These calculated values have been blurred a little, so none is exact.

If you need the pair binding energy (isolated defects minus complex) for (S_C-S_C)^0 formed from S_C^0 + S_C^0 for the sulfur-sulfur pair (S_C–S_C) in diamond (C), approximate HSE06 gives 2.01 eV.
Next is the carbon-titanium pair (C_O–Ti_In) in cubic In2O3, where approximate HSE06 puts the pair binding energy (isolated defects minus complex) for (C_O-Ti_In)^+2 formed from C_O^+2 + Ti_In^+1 + e⁻ at about 0.3 eV.
Estimated pair binding energy (isolated defects minus complex) for EF at the VBM for the gallium-tin pair (Ga_Si–Sn_Si) in Si (remark: Ga_Si–Sn_Si(+1) may not be converged) (approximate HSE06): 0.21 eV.
The predicted pair binding energy (isolated defects minus complex) for EF at the CBM for the gallium-hydrogen pair (Ga_Hf–H_i) in ordered Hf0.5Zr0.5O2 (Pc, ordered arrangement of the alloy atoms) (remark: some electrons of Ga_Hf(-3) may be the host's own; the host may rearrange around Ga_Hf(-3)), using approximate HSE06, is about -0.8 eV.
In approximate HSE06, the pair binding energy (isolated defects minus complex) for (Nb_Hf-V_O)^-2 formed from Nb_Hf^-1 + V_O^-1 associated with the niobium-vacancy pair (Nb_Hf–V_O) in monoclinic HfO2 is about 0.31 eV.
Note that the approximate PBE0 pair binding energy (isolated defects minus complex) for (Nb_Sn-V_O)^+3 formed from Nb_Sn^+1 + V_O^+2 for Nb on Sn's site next to a vacancy of O in rutile SnO2 (P42/mnm) is about -0.3 eV.
Q: What is the approximate r²SCAN pair binding energy (isolated defects minus complex) for (N_O-N_O)^+4 formed from N_O^-1 + N_O^+5 for the nitrogen-nitrogen pair (N_O–N_O) in anatase TiO2 (I4_1/amd) (remark: a level of N_O–N_O may be missing)? A: about 4.8 eV.
